Machine-learning estimates (not simulated directly)

Pd2GeO3 (space group Ama2, no. 40) was studied in ML-HSE06, where its estimated bandgap equals 0.32 eV.
Be3Ca2SrO6 (space group I-4, no. 82) was studied in ML-HSE06, where its estimated bandgap equals 6.09 eV.
GaBiTe3 (space group Pm, no. 6) was studied in ML-HSE06+D3, where its estimated bandgap equals 0.67 eV.
Within ML-HSE06, V6Nb2Ta4Sr3O33 (space group C2/m, no. 12) is found to have an estimated bandgap of 3.78 eV.
Within ML-HSE06, MgCu7La8O20 (space group P1, no. 1) is found to have an estimated bandgap of 2.71 eV.
RhLaTeO6 (space group P-31c, no. 163) was studied in ML-HSE06, where its estimated bandgap equals 3.98 eV.
Ni3CdO4 (space group R3m, no. 160) was studied in ML-HSE06, where its estimated bandgap equals 1.65 eV.
Within ML-HSE06, C11H11BrN2O2S (space group P-1, no. 2) is found to have an estimated bandgap of 3.86 eV.
C11H10CrO3 (space group P21/m) was studied in ML-HSE06, where its estimated bandgap equals 4.16 eV.
Within ML-G0W0 with spin-orbit coupling, Sr2OBr2 (space group P-3m1, no. 164) is found to have an estimated bandgap of 6.00 eV.
UNa2Se3 (space group C2/m, no. 12) was studied in ML-HSE06, where its estimated bandgap equals 2.21 eV.
Pb4Cs3Cl12 (space group Im-3, no. 204) was studied in ML-HSE06, where its estimated bandgap equals 0.00 eV.